Surrogate-model predictions

Within surrogate DFT-HSE06, Ti on C's site next to interstitial F in C [Fd-3m] (remark: shallow levels aren't counted) is found to have a transition level above valence band (+1/0) of 0 eV.
The Ga_{O}–Cl_{O} pair in cubic yttria was studied in ML-estimated DFT-HSE06 (remark: shallow levels aren't counted), where its transition level above valence band (+6/+4) equals 1.51 eV.
Within ML-estimated DFT-HSE06, the Y_{Al}–Ta_{Al} pair in α-aluminum oxide [R-3c, no. 167] (remark: shallow levels aren't counted) is found to have a transition level above valence band (-1/-2) of 7.35 eV.
Within surrogate DFT-HSE06, the H_{i}–Ni_{Ga} pair in gallium nitride (remark: shallow levels aren't counted) is found to have a transition level above valence band (+1/0) of 0.07 eV.
Within surrogate DFT-HSE06, the Ni_{i}–V_{C} pair in 4H-silicon carbide (remark: shallow levels aren't counted) is found to have a transition level above valence band (+2/+1) of 1.12 eV.
Within surrogate DFT-HSE06, the Na_{i}–K_{Mg} pair in magnesium oxide (remark: shallow levels aren't counted) is found to have a transition level above valence band (+2/+1) of 0.22 eV.
The Y_{Hf}–Br_{O} pair in baddeleyite-type hafnia was studied in estimated DFT-HSE06 (remark: shallow levels aren't counted), where its transition level above valence band (+2/0) equals 1.05 eV.
Ta on Zn's site next to interstitial Cr in zinc-blende ZnSe [F-43m] was studied in surrogate DFT-HSE06 (remark: shallow levels aren't counted), where its transition level above valence band (+3/+2) equals 0.06 eV.
Within estimated DFT-HSE06, Fe on Zr's site next to Sr on Zr's site in monoclinic ZrO2 [P21/c] (remark: shallow levels aren't counted) is found to have a transition level above valence band (-3/-4) of 3.85 eV.
Within ML-estimated DFT-HSE06, As on O's site next to La on Ce's site in ceria (CeO2) [Fm-3m] (remark: shallow levels aren't counted) is found to have a transition level above valence band (+2/0) of 1.94 eV.
Hf on Si's site next to Na on Si's site in β-Si3N4 [P63/m] was studied in ML-predicted DFT-HSE06 (remark: shallow levels aren't counted), where its transition level above valence band (+1/0) equals 0.44 eV.
Within ML-predicted DFT-HSE06, S on Ge's site next to interstitial Cr in diamond-cubic Ge [Fd-3m] (remark: shallow levels aren't counted) is found to have a transition level above valence band (+2/+1) of 0.13 eV.